According to ML-r2SCAN+rVV10, the orthorhombic YAlO3(110)/cubic NdSb(100) interface (remark: this method failed a lab check) has a separation work of 1.04 J/m^2.
At the ML-r²SCAN level, the interface between SbSr and a-HfO2 (remark: a learned potential made the glass) shows an unrelaxed work of separation of 1.89 J/m^2.
According to ML-r²SCAN, cubic Mg3N2 (Ia-3, no. 206) has a static k value of 10.5.
According to ML-r²SCAN, monoclinic NiPt3Sn4 (P21/m, no. 11) has an intrinsic resistivity at 300 K of 12.5 μΩ·cm.